Estimated by a model fitted to DFT

ML-estimated HSE06 gives an interstitial K atom immediately neighbouring an extra Ni atom between lattice sites in silicon a binding energy (positive if they attract) (K_i(+1) + Ni_i(0) → K_i–Ni_i(+1)) of 0.04 eV.
ML-predicted HSE06 predicts that the Ca_Si-O_i complex in alpha-quartz SiO2 (space group P3221) (remark: shallow levels aren't counted) has a ε(+2/+1) referenced to the valence band edge of 1 eV.
surrogate HSE06 gives C hopping via vacancies in MgO (space group Fm-3m) (rock-salt, on O's site, paired with a vacancy of O, charge +2) a rate-limiting migration barrier of 2.88 eV.
surrogate r2SCAN gives Se_i in charge state +4 in GaN (space group P63mc) (wurtzite) a rate-limiting migration barrier of 1.46 eV.
ML-predicted HSE06 gives Al on B's site next to W on B's site in bulk hexagonal BN an energy gain upon Al_B(0) + W_B(+1) → Al_B–W_B(+1) of 0.45 eV.
ML-estimated HSE06 gives the Al_Si-O_i complex in β-Si3N4 (remark: shallow levels aren't counted) a distance of the -1/-3 level below the conduction band of 2.71 eV.
ML-predicted HSE06 gives a Zn atom at an interstitial site beside substitutional Ba on the Zn sublattice in wurtzite ZnO a binding energy evaluated at the valence band's top of 0.39 eV.
ML-predicted r2SCAN predicts that As(Zr) diffusing via V(Zr) with charge -3 in ZrO2 (monoclinic) has a diffusion barrier of 3.17 eV.
ML-predicted HSE06 predicts that phosphorus replacing a hafnium atom beside an In_Hf substitution in monoclinic HfO2 has a binding energy (positive if they attract) (In_Hf(-1) + P_Hf(-1) → In_Hf–P_Hf(-2)) of 0.05 eV.
ML-predicted HSE06 gives a Ba atom occupying a Hf site paired with N at an O site in HfZrO4 (space group Pc) (an ordered alloy) a binding energy (positive if they attract) (Fermi level at mid-gap) of -0.64 eV.
ML-predicted HSE06 gives carbon replacing a germanium atom next to substitutional fluorine on the oxygen sublattice in rutile GeO2 a pair binding energy (C_Ge(0) + F_O(+1) → C_Ge–F_O(+1)) of 0.91 eV.
ML-HSE06 predicts that a tungsten atom occupying a gallium site beside copper on the gallium site in zinc-blende GaAs (remark: shallow levels aren't counted) has a position of the 0/-1 level above the VBM of 0.78 eV.
ML-predicted HSE06 hybrid DFT predicts that Sn on Ge's site next to vanadium (V, which isn't a vacancy) on Ge's site in diamond-cubic Ge (space group Fd-3m) has a binding energy (energy released on pairing) for neutral pair from neutral constituents of 0.17 eV.
surrogate HSE06 predicts that a complex of substitutional Cl on the N site and a vacancy left by a missing N atom at nearest-neighbour separation in orthorhombic Si2N2O has a binding energy (positive if they attract) (Fermi level at the conduction band's bottom) of -0.16 eV.
ML-estimated HSE06 gives a nearest-neighbor pair of interstitial hydrogen and copper replacing a titanium atom in anatase TiO2 a binding energy of the neutral pair of 3.14 eV.
estimated r2SCAN predicts that Ga_i carrying total charge -1 in wurtzite AlN has a rate-limiting migration barrier of 1.32 eV.
ML-predicted r2SCAN predicts that migration of interstitial phosphorus in SiC (space group F-43m) (3C, charge 0) has a long-range migration barrier of 1.47 eV.
ML-estimated r2SCAN predicts that mobile interstitial Ti in the +3 charge state in HfSiO4 (zircon-type) has a migration barrier of 0.64 eV.
estimated HSE06 gives Ba on the Al sublattice with a vacancy left by a missing O atom as its nearest neighbour in alpha-Al2O3 (remark: shallow levels aren't counted) a transition level above valence band (+3/+2) of 0.19 eV.
surrogate HSE06 predicts that a nearest-neighbor pair of a Cr atom at an interstitial site and a S atom occupying an O site in bixbyite In2O3 (space group Ia-3) (remark: shallow levels aren't counted) has a transition level above valence band (+1/0) of 2.47 eV.
estimated DFT (r2SCAN) predicts that interstitial vanadium diffusion in β-gallia (space group C2/m, #12) (charge state +5) has a migration barrier of 1.13 eV.
ML-predicted HSE06 predicts that S in place of one Ge atom beside a F_Si substitution in zinc-blende SiGe (space group F-43m) (an ordered alloy) (remark: shallow levels aren't counted) has a transition level above valence band (+1/0) of 0.81 eV.
surrogate HSE06 predicts that Mg occupying one Ce site immediately neighbouring one C atom in place of a host Ce atom in ceria (CeO2) (space group Fm-3m) (remark: shallow levels aren't counted) has a 0/-2 thermodynamic level (from VBM) of 1.32 eV.
surrogate HSE06 gives the first-neighbour pair formed by a single F atom replacing O and the N_i defect in cassiterite (SnO2) a fixed-charge binding energy (q = +4) of -0.89 eV.